ML estimates for possibly hypothetical materials (not first-principles results):

With an ML model of a dielectric-dependent hybrid + SOC, we obtain for the β-Al1.25In0.25Ga0.5O3/β-Al1.5In0.5O3 heterojunction (substrate: β-Al0.75Ga1.25O3(001)) (remark: this method failed a lab check) a VBO (β-Al1.25In0.25Ga0.5O3 − β-Al1.5In0.5O3) of 0.00 eV.